Estimates from a network trained on simulations for materials that may not exist:

Calculations on a-Sb₇₁C₂Se₂₇ with ML-r2SCAN (remark: a learned potential made the glass) yield a zero-frequency dielectric constant of 41.
Calculations on amorphous 75PbO-25HfO₂ (mol%) with ML-r2SCAN (remark: a learned potential made the glass) yield a zero-frequency dielectric constant of 21.
Calculations on amorphous La34Hf31Zr25Ta10 oxide with ML-r2SCAN (remark: a learned potential made the glass) yield a zero-frequency dielectric constant of 22.
Calculations on amorphous 77.5ZrO₂-15.6La₂O₃-6.9ZnO (mol%) with ML-r2SCAN (remark: a learned potential made the glass) yield a zero-frequency dielectric constant of 24.
With ML-r2SCAN, we obtain for a-Sb₄₉S₁₉Te₃₂ (remark: a learned potential made the glass) a zero-frequency dielectric constant of 39.
Calculations on a-Si₁₅Se₄₆Te₃₉ with ML-r2SCAN (remark: a learned potential made the glass) yield a zero-frequency dielectric constant of 14.
With ML-r2SCAN, we obtain for a-Si₀.₉₁B₀.₀₉O₀.₇₈₂N₀.₇₈₂ (remark: a learned potential made the glass) a zero-frequency dielectric constant of 5.9.
Calculations on a-Al₀.₅₄Hf₀.₃₄Si₀.₁₂O₀.₃₀₁N₀.₉₅₃ with ML-r2SCAN (remark: a learned potential made the glass) yield a zero-frequency dielectric constant of 15.
With ML-r2SCAN, we obtain for amorphous 61.5ZrO₂-26.8ZnO-11.7Nb₂O₅ (mol%) (remark: a learned potential made the glass) a zero-frequency dielectric constant of 23.
Calculations on amorphous 32.5Al₂O₃-45ZrO₂-22.5TiO₂ (mol%) with ML-r2SCAN (remark: a learned potential made the glass) yield a zero-frequency dielectric constant of 16.
With ML-r2SCAN, we obtain for amorphous Mo77Sc16Mg7 oxide (remark: a learned potential made the glass) a zero-frequency dielectric constant of 12.
Calculations on amorphous 38B₂O₃-54TiO₂-8Al₂O₃ (mol%) with ML-r2SCAN (remark: a learned potential made the glass) yield a zero-frequency dielectric constant of 10.
Calculations on a-Si₀.₉₁Al₀.₀₉O₁.₀₃₉N₀.₆₁ with ML-r2SCAN (remark: a learned potential made the glass) yield a zero-frequency dielectric constant of 5.8.
Calculations on amorphous Al81Ta19 oxide with ML-r2SCAN (remark: a learned potential made the glass) yield a zero-frequency dielectric constant of 10.
With ML-r2SCAN, we obtain for a-Al₅₆H₄₄ (density 2.048 g/cm³) (remark: a learned potential made the glass) a zero-frequency dielectric constant of 12.
Calculations on a-Sn₂₁Zn₃₀S₄₉ with ML-r2SCAN (remark: a learned potential made the glass) yield a zero-frequency dielectric constant of 18.